Machine-learning estimates, not calculations

Formula  Method  Remark  Work of separation [J/m²]
α-Ga(111) on a rhombohedral RbLuS2(10-14) substrate  ML-predicted r2SCAN+rVV10  this method failed a lab check: work of separation  0.63
P4/mmm TiAl(101) on Fm-3m Co(110)  ML-predicted r2SCAN+rVV10  -  4.68
orthorhombic SiS2(010) on a kesterite-type Cu2ZnSnS4(100) substrate  ML-predicted r2SCAN+rVV10  -  0.17
cubic LaMg2(111) on a cubic CoSi(100) substrate  ML-predicted r2SCAN+rVV10  -  2.91